Estimates for ideal, clean interfaces

[ML-r2SCAN+rVV10] film of HfTe2(0001) on Nb3B2(100): interface separation energy = 1.6 J m-2
[ML-r2SCAN+rVV10] film of NbP(101) on RbHoO2(0001) (remark: this method failed a lab check: work of separation): interface separation energy = 0.6 J m-2
[ML-r2SCAN+rVV10] film of Fe(100) on BaSnF6(11-20) (remark: this method failed a lab check: work of separation): interface separation energy = 0.6 J m-2
[ML-r2SCAN+rVV10] Fe(110)/Ta-terminated 211 MAX-structured Ta2AlC(0001) (remark: this method has passed no lab check, and failed one on pairs that react): work of interfacial separation per unit area = 5.1 J m-2